# Surrogate-model predictions for known or invented materials

ML-r²SCAN run on Ca2TlZn10Ni4Pb [P-4m2] finished: hydrostatic bulk modulus = 82 GPa
ML-r²SCAN run on scandium zirconium molybdenum nitride Sc3Zr7Mo2N12 [C2/m] finished: hydrostatic bulk modulus = 255 GPa